Estimates for ideal, clean interfaces

Task: estimate the estimated r²SCAN+rVV10 result for a film of cubic V$_{3}$Sb (111) on tetragonal Nb$_{4}$O$_{5}$ (201).
Answer: ideal work of separation 2.77 J/m²

Task: estimate the estimated r²SCAN+rVV10 result for a film of rhombohedral LiRhO$_{2}$ (0001) on monoclinic Sc$_{2}$Si$_{2}$O$_{7}$ (110).
Answer: ideal work of separation 0.85 J/m²

Task: estimate the estimated r²SCAN+rVV10 result for a film of CsCl-type VTc (100) on B1 KF (100) (remark: this method failed a lab check: work of separation).
Answer: ideal work of separation 0.48 J/m²

Task: estimate the estimated r²SCAN+rVV10 result for a film of cubic BaO (100) on orthorhombic SiSe$_{2}$ (110).
Answer: ideal work of separation 0.26 J/m²

Q: What does estimated r²SCAN+rVV10 give for a film of CuAu-type NbIr (100) on cubic BAs (110) (remark: this method failed a lab check: work of separation)?
A: The ideal work of separation is 3.57 J/m².

Q: What does estimated r²SCAN+rVV10 give for a film of hexagonal Zr (0001) on cubic Fe$_{4}$N (111)?
A: The ideal work of separation is 4.75 J/m².

Task: estimate the estimated r²SCAN+rVV10 result for a film of cubic V$_{3}$Sb (100) on orthorhombic ZrGe$_{2}$ (010).
Answer: ideal work of separation 3.32 J/m²

Q: What does estimated r²SCAN+rVV10 give for a film of body-centered cubic K (110) on wolframite-type ZnWO$_{4}$ (110) (remark: this method failed a lab check: work of separation)?
A: The ideal work of separation is 1.58 J/m².

Task: estimate the estimated r²SCAN+rVV10 result for a film of face-centered cubic Al (110) on α-CaF$_{2}$ (110) (remark: this method failed a lab check: work of separation).
Answer: ideal work of separation 0.6 J/m²

Task: estimate the estimated r²SCAN+rVV10 result for a film of rhombohedral NiTiO$_{3}$ (0001) on rhombohedral Ca$_{2}$AsI (0001).
Answer: ideal work of separation 0.4 J/m²

Task: estimate the estimated r²SCAN+rVV10 result for a film of cubic LaPt$_{2}$ (110) on cubic VFeSb (110) (remark: this method failed a lab check: work of separation).
Answer: ideal work of separation 2.81 J/m²

Q: What does estimated r²SCAN+rVV10 give for a film of pyrite CuS$_{2}$ (100) on cubic SiGe (110) (remark: this method failed a lab check: work of separation)?
A: The ideal work of separation is 1.28 J/m².

Task: estimate the estimated r²SCAN+rVV10 result for a film of orthorhombic Pd$_{7}$Se$_{4}$ (010) on orthorhombic Ag$_{2}$BaSnS$_{4}$ (100) (remark: this method failed a lab check: work of separation).
Answer: ideal work of separation 1.05 J/m²

Q: What does estimated r²SCAN+rVV10 give for Mg2Sn(111) (Fm-3m) on BaSnF6(11-20) (R-3)?
A: The ideal work of separation is 0.66 J/m².

Task: estimate the estimated r²SCAN+rVV10 result for I41/amd MoB(001) on Cmcm ScGe2(021).
Answer: ideal work of separation 2.66 J/m²

Q: What does estimated r²SCAN+rVV10 give for a film of C49 HfGe$_{2}$ (010) on orthorhombic perovskite SrNbO$_{3}$ (101)?
A: The ideal work of separation is 2.1 J/m².